Machine-learning estimates for known or invented materials.

Calculations on the (114) surface of Mg4Ga7AlSn4As16 (space group I-4) with ML-r2SCAN yield a surface energy of 0.74 J m-2.

Calculations on the (10-11) surface plane of In2Ti2N (space group R-3m, #166) with ML-r2SCAN yield a surface energy of 1.25 J m-2.

With ML-r2SCAN, we obtain for the (211) surface of Ca2P3 (space group I-43d) a surface energy of 0.62 J m-2.

With ML-r2SCAN, we obtain for the (110) surface plane of LaGa15Mg8Si8As32 (space group I-4, #82) a surface energy of 0.71 J m-2.

With ML-r2SCAN+rVV10, we obtain for the (001) surface of V2GeIr6O21 (space group C2/m) a surface energy of 1.11 J m-2.

Calculations on the (10-11) surface of La6AgIn2 (space group P-62m) with ML-r2SCAN yield a surface energy of 0.83 J m-2.

Calculations on the (110) surface plane of LiGa5Hf4 (space group P4/mmm, #123) with ML-r2SCAN yield a surface energy of 1.34 J m-2.

Calculations on the (0001) surface plane of Cr3MnNa3Se8 (space group R-3m, #166) with ML-PBEsol yield a surface energy of 0.42 J m-2.

With ML-r2SCAN, we obtain for the (101) surface plane of Al7Ir2Fe (space group P4/mnc, #128) a surface energy of 1.81 J m-2.

With ML-r2SCAN, we obtain for the (201) surface plane of Zn2CuP2C5 (space group C2221, #20) a surface energy of 1.08 J m-2.

With ML-LDA, we obtain for the (01-12) surface plane of Ca2Ge7 (space group R-3m, #166) a surface energy of 0.86 J m-2.

Calculations on the (10-10) surface plane of AlTi12Si3C8 (space group P63/mmc, #194) with ML-r2SCAN yield a surface energy of 2.11 J m-2.